A fitted model's guesses for materials that may not exist (not calculations)

ML-r²SCAN predicts that VTi3C3N (C2/m) has a wavelength of the reflectance dip of 620 nm.
ML-r²SCAN predicts that Ga4AuNi2 (C2/m) has a wavelength of the reflectance dip of 478 nm.
ML-r²SCAN predicts that W2Ca (Fd-3m) has a wavelength of the reflectance dip of 530 nm.
ML-r²SCAN gives SnVTiSc (Pmmm) a wavelength of the reflectance dip of 509 nm.